A fitted model's guesses for materials that may not exist (not calculations)

ML-r2SCAN with HSE06 band edges run on MgZn2Te3 [Imm2, No. 44], Te self-interstitial, in the growth that favours it most (remark: further charges may be stable) finished: formation energy with Fermi level in mid gap = 2.1 eV
ML-r2SCAN+rVV10 run on bilayer of InSe (remark: this method failed a lab check) finished: work of separation = 0.24 J/m²
ML-r2SCAN+rVV10 on a learned potential's paths run on Zn3P4S [Pna2_1, No. 33], S interstitial migration, path: the easiest finished: migration barrier = 0.6 eV
ML-r2SCAN+rVV10 run on TlLiInCl6 [C2, No. 5] finished: mean electron mass = 3 electron masses